Estimated by a model fitted to DFT

When Be hopping between interstitial positions in GaSb (space group F$\bar{4}$3m) (zinc-blende, 2+ charge state) is calculated with ML-DFT-r2SCAN, the migration barrier is 0.48 eV.
We ran ML-DFT-HSE06 on Ta hopping between interstitial positions in AlN (space group P6$_{3}$mc) (wurtzite, 5+ charge state) and found that its migration barrier is 2.28 eV.
We ran ML-estimated DFT-r2SCAN on Pd hopping between interstitial positions in SnO (space group P4/nmm) (tetragonal, neutral charge state) and found that its migration barrier is 0.66 eV.
We ran surrogate DFT-r2SCAN on C migration by the vacancy mechanism in Sc2O3 (space group Ia-3) (bixbyite, on O's site, paired with a vacancy of O, charge -2) and found that its migration barrier is 2.89 eV.
We ran ML-DFT-HSE06 on O hopping between interstitial positions in GaAs (space group F$\bar{4}$3m) (zinc-blende, 2- charge state) and found that its migration barrier is 1.89 eV.
When Si hopping between interstitial positions in ZnS (space group F$\bar{4}$3m) (zinc-blende, 2- charge state) is calculated with ML-DFT-HSE06, the migration barrier is 1.02 eV.
We ran surrogate DFT-r2SCAN on Te hopping between interstitial positions in MgO (space group Fm$\bar{3}$m) (rock-salt, 2+ charge state) and found that its migration barrier is 1.47 eV.
When W hopping between interstitial positions in Si (space group Fd$\bar{3}$m) (diamond-cubic, neutral charge state) is calculated with estimated DFT-r2SCAN, the migration barrier is 1.97 eV.